Surrogate-model predictions

- monoclinic ZrO2, mobile interstitial Al with charge +3: ML-predicted HSE06 activation energy for migration 2.22 eV
- polar orthorhombic HfO2, 1NN complex of one Y atom in place of a host Hf atom with one Sn atom in place of a host Hf atom: estimated HSE06 binding energy (Fermi level at the conduction band's bottom) -0.18 eV